ML estimates for possibly hypothetical materials (not first-principles results).

NiAl(110) on MgF2(110) (rutile structure); ML-r²SCAN+rVV10 with HSE06 band edges; barrier height ΦBn: 2.72 eV
Na(110) in contact with MgTiO3(0001); ML-r²SCAN+rVV10 with HSE06 band edges; barrier height ΦBn: 0.59 eV
Mo(110) in contact with MgWO4(−111); ML-r²SCAN+rVV10 with HSE06 band edges; barrier height ΦBn: 0.79 eV
Cu(111) in contact with Mg2SiO4(100); ML-r²SCAN+rVV10 with HSE06 band edges; barrier height ΦBn: 3.59 eV
Sr(001) in contact with Sn-terminated SrSnO3(010); ML-r²SCAN+rVV10 with HSE06 band edges; barrier height ΦBn: -0.28 eV
CuAu(101) in contact with Li3PO4(110); ML-r²SCAN+rVV10 with HSE06 band edges; barrier height ΦBn: 5.02 eV
Cu(001) in contact with Y2SiO5(−111); ML-r²SCAN+rVV10 with HSE06 band edges; barrier height ΦBn: 2.86 eV
Re(0001) in contact with CaF2(110); ML-r²SCAN+rVV10 with HSE06 band edges; barrier height ΦBn: 4.12 eV
Sn(100) in contact with MgO(110); ML-r²SCAN+rVV10 with HSE06 band edges; barrier height ΦBn: 2.94 eV
CuAu(101) in contact with SrF2(110); ML-r²SCAN+rVV10 with HSE06 band edges; barrier height ΦBn: 4.39 eV
CuZn(110) in contact with Sc2Si2O7(110); ML-r²SCAN+rVV10 with HSE06 band edges; barrier height ΦBn: 1.94 eV
V(110) in contact with quartz-structured SiO2(0001); ML-r²SCAN+rVV10 with HSE06 band edges; barrier height ΦBn: 2.17 eV
Rh(001) in contact with LaAlO3(10−14); ML-r²SCAN+rVV10 with HSE06 band edges; barrier height ΦBn: 2.05 eV
W(110) on Li2O(111) (antifluorite structure); ML-r²SCAN+rVV10 with HSE06 band edges; barrier height ΦBn: 5.04 eV
Pd(111) in contact with Na2O(111); ML-r²SCAN+rVV10 with HSE06 band edges; barrier height ΦBn: 2.62 eV
Pt(111) on LiGaO2(100) (β-NaFeO2 structure); ML-r²SCAN+rVV10 with HSE06 band edges; barrier height ΦBn: 2.29 eV
Sn(100) in contact with MgF2(110); ML-r²SCAN+rVV10 with HSE06 band edges; barrier height ΦBn: 2.65 eV
Rh(001) in contact with CeO2(111); ML-r²SCAN+rVV10 with HSE06 band edges; barrier height ΦBn: 0.91 eV
V(110) in contact with AlPO4(10−12); ML-r²SCAN+rVV10 with HSE06 band edges; barrier height ΦBn: 2.77 eV
Bi(0001) in contact with BaF2(111); ML-r²SCAN+rVV10 with HSE06 band edges; barrier height ΦBn: 3.86 eV
La(001) in contact with LiF(001); ML-r²SCAN+rVV10 with HSE06 band edges; barrier height ΦBn: 4.30 eV
Mo(110) on Na2O(111) (antifluorite structure); ML-r²SCAN+rVV10 with HSE06 band edges; barrier height ΦBn: 2.41 eV
Cu(111) in contact with LiTaO3(10−10); ML-r²SCAN+rVV10 with HSE06 band edges; barrier height ΦBn: 1.46 eV
CuPd(110) on YF3(001) (β-YF3 structure); ML-r²SCAN+rVV10 with HSE06 band edges; barrier height ΦBn: 4.82 eV